Estimates from a network trained on simulations for materials that may not exist (not simulated directly)

## orthorhombic Sn2Ni6Cd2Ta3Mg (Fmm2, no. 42)
ML-r2SCAN results
elastic constant (C11): 247 GPa

## monoclinic Au2Ba2P (C2/m, no. 12)
ML-r2SCAN+rVV10 results
cohesive energy: 4.0 eV/atom